Surrogate-model predictions for known or invented materials

With ML-r2SCAN, we obtain for V2CuAl (space group #139) a heat of formation of -0.21 eV/atom. Calculations on IrAgSi (space group #38) with ML-r2SCAN yield a heat of formation of -0.36 eV/atom. With ML-r2SCAN+rVV10, we obtain for C7H8KNO3 (space group #14) a heat of formation of -0.48 eV/atom. With ML-r2SCAN, we obtain for Hf2Pd3In3 (space group #47) a heat of formation of -0.55 eV/atom.